Compound; Symmetry; Method; Onset of direct absorption at 10 per μm [eV]
tetragonal BeSnAs2; I-42d; ML-r²SCAN shifted to the HSE06 gap; 2.39
monoclinic K2TiBr4Cl2; C2/m; ML-r²SCAN+rVV10 shifted to the HSE06 gap; 2.96
orthorhombic Rb2Na2CaAg2H8; Pma2; ML-r²SCAN shifted to the HSE06 gap; 4.04
BiTe; R3m; ML-r²SCAN+rVV10 shifted to the HSE06 gap; 1.07
monoclinic Na2GeO2F; C2/m; ML-r²SCAN+U shifted to the HSE06 gap; 5.15
Mg8Al4Zn3Pb2O19; Pccn; ML-r²SCAN shifted to the HSE06 gap; 4.75
trigonal ScCoTeO6; P-31c; ML-r²SCAN+U shifted to the HSE06 gap; 4.70
rhombohedral RbK2Ag3As2; R-3m; ML-r²SCAN shifted to the HSE06 gap with spin–orbit coupling; 2.15
tetragonal SrLa2Se4; I-42d; ML-r²SCAN+rVV10 shifted to the HSE06 gap; 3.22
triclinic C18H20CuN6O8; P-1; ML-r²SCAN+rVV10 shifted to the HSE06 gap; 5.11
tetragonal C11H10Cl4Se2Pd; P4/mmm; ML-r²SCAN+rVV10 shifted to the HSE06 gap; 3.35
B3RhO6; P2/m; ML-r²SCAN shifted to the HSE06 gap; 4.10
orthorhombic Gd2PtO4; Pbca; ML-r²SCAN shifted to the HSE06 gap; 3.48
monoclinic CsMnInCl4; P2_1/m; ML-r²SCAN+U+rVV10 shifted to the HSE06 gap; 4.46
rhombohedral Co3MnF6; R-3; ML-r²SCAN+U shifted to the HSE06 gap; 5.42
monoclinic CsNa2Tl4TcBr11; P2_1/m; ML-r²SCAN+rVV10 shifted to the HSE06 gap; 3.06
orthorhombic Li5SiAs3; Pnma; ML-r²SCAN+rVV10 shifted to the HSE06 gap; 2.34
Li4MnGe2O7; Cc; ML-r²SCAN+U shifted to the HSE06 gap; 5.91
monoclinic AuAc3O8; C2/m; ML-r²SCAN+U shifted to the HSE06 gap; 3.72
orthorhombic Na3PuCr3S8; Pmmm; ML-r²SCAN shifted to the HSE06 gap; 2.05
orthorhombic Nd3N2SeI; Pnma; ML-r²SCAN+rVV10 shifted to the HSE06 gap; 3.15
triclinic LiMoO2(PO4); P-1; ML-r²SCAN shifted to the HSE06 gap; 4.74
monoclinic Sr6SbP3; P2_1/m; ML-r²SCAN+rVV10 shifted to the HSE06 gap; 2.25
triclinic Te5H11I2O3V; P-1; ML-r²SCAN+rVV10 shifted to the HSE06 gap; 2.15